Predictions of a model fitted to DFT for possibly hypothetical materials:

When Ga3Fe2Ir4O18 (space group #109) is calculated with ML-r2SCAN+U, the plasma frequency ωp is 0.73 eV.

When a neutral Sn-site vacancy (V_Sn) in AgGa3Sn (space group #11) (μ_Sn at the Sn-rich limit) is calculated with ML-DFT-r2SCAN, the formation enthalpy is 0.48 eV.

When the Sr0.5Pb0.5Sn0.75Ti0.25O3/LaScO3 interface, coherently strained to (001)-oriented SrSnO3 is calculated with an ML model of a dielectric-dependent hybrid with spin–orbit coupling (remark: this method failed a lab check), the conduction band offset of LaScO3 with respect to Sr0.5Pb0.5Sn0.75Ti0.25O3 is 1.61 eV.

We ran ML-DFT-r2SCAN on the (102) surface of TiMo2 (space group #70) and found that its workfunction is 4.02 eV.